Surrogate-model predictions

Within estimated HSE06, a complex of a Nb atom occupying a Zr site and S in place of one O atom in monoclinic ZrO2 is found to have a reaction energy gain for Nb_Zr(+1) + S_O(+2) → Nb_Zr–S_O(+3) of -0.22 eV. Within surrogate HSE06, a single Nb atom replacing Al next to the Cr_i defect in α-Al2O3 is found to have a pair binding energy for a Fermi level at the valence band's top of -1.93 eV. Within ML-estimated HSE06, the first-neighbour pair formed by Na at an interstitial site and one Fe atom in an interstitial position in silicon is found to have a binding energy for Fe_i(0) + Na_i(+1) → Fe_i–Na_i(+1) of 0.15 eV. The As_O-I_O complex in cubic In2O3 was studied in ML-predicted HSE06, where its complex binding energy, As_O(+1) + I_O(+1) → As_O–I_O(+2) equals 0.33 eV. An extra Cl atom between lattice sites adjacent to F substituting for O in monoclinic Ga2O3 was studied in surrogate HSE06, where its complex binding energy for total charge +1 equals 0.3 eV. Sn replacing a Si atom beside Hf at a Si site in β-Si3N4 in P63/m was studied in ML-estimated HSE06, where its binding energy (positive if they attract) (Fermi level at the conduction band's bottom) equals -1.29 eV. Within ML-HSE06, a complex of the Co_i defect and one Ti atom in place of a host Hf atom at nearest-neighbour separation in monoclinic HfO2 is found to have a neutral complex dissociation energy of 1.06 eV. Sc on C's site next to interstitial N in 4H-SiC was studied in ML-predicted HSE06, where its binding energy (positive if they attract) (Fermi level at the valence band's top) equals 0.87 eV.